Predictions of a model fitted to DFT:

Crystal & Symmetry & Case & Theory & Defect formation energy [eV] \\
\hline
tetragonal GaIn$_8$ & I4/mmm & V$_\text{In}^{0}$ center, indium-rich environment & ML-r2SCAN meta-GGA & 0.1 \\
rhombohedral Ga$_3$Co$_8$Fe$_4$Si & R$\bar{3}$m & V$_\text{Co}^{0}$ center, cobalt-rich environment & ML-r2SCAN meta-GGA & 1.2 \\
cubic ordered Ga$_{0.875}$In$_{0.125}$As & F$\bar{4}$3m & V$_\text{In}^{0}$ center, indium-rich environment & ML-r2SCAN meta-GGA & 3.5 \\
BaBiO3 & Pm-3m & neutral O vacancy, O-rich & ML-r2SCAN meta-GGA & 1.4 \\
monoclinic GaScPr$_2$O$_6$ & P2$_1$/c & V$_\text{O}^{0}$ center, oxygen-rich environment & ML-r2SCAN meta-GGA & 6.1 \\
orthorhombic Nb$_{16}$Pt$_3$O$_{23}$ & Cmmm & V$_\text{Nb}^{0}$ center, niobium-rich environment & ML-r2SCAN meta-GGA & 2.1 \\
orthorhombic FeBa$_3$SbO$_7$ & Cmcm & V$_\text{Sb}^{0}$ center, antimony-rich environment & ML-r2SCAN meta-GGA & 8.2 \\
tetragonal Mg$_3$Si$_2$ & P4/mbm & V$_\text{Si}^{0}$ center, silicon-rich environment & ML-r2SCAN meta-GGA & 0.8 \\
orthorhombic Ni$_{17}$Hf$_6$Ge$_4$Si$_3$ & Fmm2 & V$_\text{Ni}^{0}$ center, nickel-rich environment & ML-r2SCAN meta-GGA & 0.5 \\
tetragonal Ni$_4$Mn$_2$Th$_3$Ge$_6$ & I4/mmm & V$_\text{Ge}^{0}$ center, germanium-rich environment & ML-DFT (PBEsol) & 2.1 \\
Ta3Ir2PtZn2Sb & I-4m2 & neutral Pt vacancy, Pt-rich & ML-r2SCAN meta-GGA & 4.4 \\
orthorhombic UAgCsSe$_3$ & Cmcm & V$_\text{Se}^{0}$ center, selenium-rich environment & ML-r2SCAN meta-GGA & 2.9 \\
NdCu3Ta4O12 & Im-3 & neutral O vacancy, O-rich & ML-r2SCAN meta-GGA & 5.4 \\
V12Al3C8 & P63/mcm & neutral Al vacancy, Al-rich & ML-r2SCAN meta-GGA & 2.6 \\
orthorhombic AlZr$_3$O & Cmcm & V$_\text{Al}^{0}$ center, aluminum-rich environment & ML-r2SCAN meta-GGA & 3.1 \\
tetragonal MoSc$_4$N$_5$ & I4/m & V$_\text{Sc}^{0}$ center, scandium-rich environment & ML-r2SCAN meta-GGA & 5.4 \\
orthorhombic ZrMg$_{15}$Si$_{16}$O$_{48}$ & Cmm2 & V$_\text{O}^{0}$ center, oxygen-rich environment & ML-r2SCAN+U & 5.6 \\
cubic Ti$_6$Hf$_{20}$N$_{27}$ & Fm$\bar{3}$m & V$_\text{N}^{0}$ center, nitrogen-rich environment & ML-r2SCAN meta-GGA & 1.2 \\
Ta2TiSe5 & R-3m & neutral Se vacancy, Se-rich & ML-r2SCAN+rVV10 & 3.3 \\
Be2Ge3O8 & C2/m & neutral Ge vacancy, Ge-rich & ML-r2SCAN meta-GGA & 10.6 \\
cubic Zn$_6$Ba & Pm$\bar{3}$m & V$_\text{Ba}^{0}$ center, barium-rich environment & ML-r2SCAN meta-GGA & 3.3 \\
tetragonal In$_2$CdSiN$_4$ & I$\bar{4}$2m & V$_\text{N}^{0}$ center, nitrogen-rich environment & ML-r2SCAN meta-GGA & 1.7 \\
trigonal Sn$_3$AuOs$_8$Ta$_9$Sb$_6$ & P31m & V$_\text{Sn}^{0}$ center, tin-rich environment & ML-r2SCAN meta-GGA & 4.3 \\
cubic Ir$_6$Bi$_4$O$_{19}$ & I23 & V$_\text{O}^{0}$ center, oxygen-rich environment & ML-r2SCAN meta-GGA & 2.1 \\
tetragonal PtZr$_2$ & I4/mmm & V$_\text{Pt}^{0}$ center, platinum-rich environment & ML-r2SCAN meta-GGA & 2.8 \\
hexagonal Pd$_2$ScPrCa$_4$O$_{12}$ & P$\bar{6}$ & V$_\text{O}^{0}$ center, oxygen-rich environment & ML-r2SCAN meta-GGA & 0.4 \\
chalcopyrite silver gallium telluride & - & V$_\text{Ga}^{0}$ center, gallium-rich environment & ML-r2SCAN+rVV10 & 2.3 \\
tetragonal ordered In$_{0.75}$Al$_{0.25}$P & I$\bar{4}$2m & V$_\text{In}^{0}$ center, indium-rich environment & ML-r2SCAN+rVV10 & 4.8 \\
Ti2ZnN & Cmcm & neutral N vacancy, N-rich & ML-r2SCAN meta-GGA & 4.4 \\
rhombohedral Tm$_3$PmTb$_4$Se$_8$ & R$\bar{3}$m & V$_\text{Se}^{0}$ center, selenium-rich environment & ML-r2SCAN+rVV10 & 4.5 \\
LaY3N4 & Pmn21 & neutral N vacancy, N-rich & ML-r2SCAN meta-GGA & 3.4 \\
tetragonal BiIn$_4$S$_3$ & I4/mmm & V$_\text{In}^{0}$ center, indium-rich environment & ML-r2SCAN+rVV10 & 0.1 \\